Machine-learning estimates, not calculations

Compound & Theory & Remark & Result \\
\hline
P3121 BaZnO2(01-12) on Fm-3m RbH(100) & ML-r2SCAN+rVV10 & - & ideal work of separation (W_sep) 0.68 J/m^2 \\
film of cubic ZrRh₃(100) on NaCl-type TbN(100) & ML-r2SCAN+rVV10 & this method failed a lab check: work of separation & ideal work of separation (W_sep) 2.67 J/m^2 \\
interface between Rh(001) and YSi(111) & ML-r2SCAN+rVV10 & this method has passed no lab check, and failed one on pairs that react & separation work 4.05 J/m^2 \\
film of β-DyH₂(110) on trigonal Li₂CeP₂(0001) & ML-r2SCAN+rVV10 & this method failed a lab check: work of separation & ideal work of separation (W_sep) 1.01 J/m^2 \\